Zn2InNbN4 (Pmn21, #31)
functional: ML-r²SCAN
hole effective mass mh*: 1.40 m_0

Th2Se5 (Pbcn, #60), I_Se center
functional: ML-r2SCAN with HSE06 band edges
remark: further charges may be stable
ε(+1/0) − Ev: 1.38 eV